Machine-learning estimates, not calculations

With ML-r²SCAN+rVV10, we obtain for hafnium(0001) (P63/mmc) on top of AgIn5Se8(001) (P-42m) (remark: this method failed a lab check: work of separation) a separation work of 2.74 J/m². Calculations on Pnma LaInO3(100) on F-43m ZnSe(110) with ML-r²SCAN+rVV10 yield a separation work of 1.13 J/m². With ML-r²SCAN+rVV10, we obtain for gold(111) (Fm-3m) on top of Co2MnAl(111) (Fm-3m) a separation work of 3.26 J/m². With ML-r²SCAN+rVV10, we obtain for Bi4Se3(0001) (R-3m) on top of AuSn(0001) (P63/mmc) a separation work of 1.02 J/m². Calculations on ThGe(100) (Fm-3m) on top of zinc diselenide (110) (Pa-3) with ML-r²SCAN+rVV10 (remark: this method failed a lab check: work of separation) yield a separation work of 1.8 J/m². Calculations on lanthanum tristannide (111) (Pm-3m) on top of KYS2(0001) (R-3m) with ML-r²SCAN+rVV10 (remark: this method failed a lab check: work of separation) yield a separation work of 0.23 J/m². Calculations on Hf3AlN(001) (Cmcm) on top of Pd2B(110) (Pnnm) with ML-r²SCAN+rVV10 yield a separation work of 3.37 J/m². With ML-r²SCAN+rVV10, we obtain for trititanium aluminide (0001) (P63/mmc) on top of BaNbO3(100) (Pm-3m) a separation work of 2.74 J/m². With ML-r²SCAN+rVV10, we obtain for Ru4Si3(001) (Pnma) on top of magnesium germanium phosphide (110) (I-42d) (remark: this method failed a lab check: work of separation) a separation work of 2.51 J/m². Calculations on FeNi3(111) (Pm-3m) on top of Ti2AlN(0001) (P63/mmc) with ML-r²SCAN+rVV10 yield a separation work of 5.33 J/m². With ML-r²SCAN+rVV10, we obtain for InGaO3(11-20) (P63/mmc) on top of Ga4GeO8(001) (C2/m) a separation work of 1.43 J/m². Calculations on the Ca-terminated calcium zirconate (010)/CuZn(110) interface with ML-r²SCAN+rVV10 (remark: this method failed a lab check: a work of adhesion's change between two substrates) yield an ideal work of separation (W_sep) of 1.01 J/m². Calculations on dysprosium(10-10) (P63/mmc) on top of Co2FeAl(100) (Fm-3m) with ML-r²SCAN+rVV10 yield a separation work of 3.61 J/m². Calculations on MgAu(110) (Pm-3m) on top of copper dialuminide (211) (I4/mcm) with ML-r²SCAN+rVV10 yield a separation work of 2.02 J/m². With ML-r²SCAN+rVV10, we obtain for dysprosium chloride (001) (Cmcm) on top of lanthanum copper oxysulfide (102) (P4/nmm) a separation work of 0.58 J/m². Calculations on Ag2BaSnSe4(010) (I222) on top of gallium germanium telluride (0001) (R-3m) with ML-r²SCAN+rVV10 yield a separation work of 0.25 J/m². Calculations on Pm-3m TmTl(111) on Fm-3m Ar(110) with ML-r²SCAN+rVV10 (remark: this method failed a lab check: work of separation) yield a separation work of 0.23 J/m². With ML-r²SCAN+rVV10, we obtain for PtIn2(110) (Fm-3m) on top of Ti5Si4(101) (P41212) a separation work of 2.5 J/m². Calculations on platinum disulfide (0001) (P-3m1) on top of CaPtO3(010) (Cmcm) with ML-r²SCAN+rVV10 yield a separation work of 1 J/m². With ML-r²SCAN+rVV10, we obtain for strontium pyroborate (001) (P21/c) on top of lanthanum aluminate (11-20) (R-3c) a separation work of 1.33 J/m². Calculations on rhenium(0001) (P63/mmc) on top of tantalum dioxide (100) (P42/mnm) with ML-r²SCAN+rVV10 yield a separation work of 2.74 J/m². With ML-r²SCAN+rVV10, we obtain for tungsten(111) (Pm-3n) on top of cobalt(110) (Fm-3m) a separation work of 5.47 J/m². With ML-r²SCAN+rVV10, we obtain for the yttrium phosphate (100)/osmium(0001) interface (remark: this method failed a lab check: a work of adhesion's change between two substrates) an ideal work of separation (W_sep) of 0.85 J/m². With ML-r²SCAN+rVV10, we obtain for Pbcn MgNb2O6(100) on Cmc21 Ge2ON2(100) a separation work of 1.62 J/m².